Learned estimates of DFT results for real and hypothetical materials

Compound & Space group & Theory & Remark & Result \\
\hline
Sr₀.₅Pb₀.₅Zr₀.₂₅Sn₀.₇₅O₃/Na₀.₅K₀.₅NbO₃ heterojunction on Sr₀.₅Pb₀.₅ZrO₃(001) & - & an ML model of a dielectric-dependent hybrid+SOC & this method failed a lab check & conduction band step from the first layer to the second layer -1.80 eV \\
CeInGaSn & Pmmm & ML-r2SCAN & - & free-carrier plasma frequency 5.16 eV \\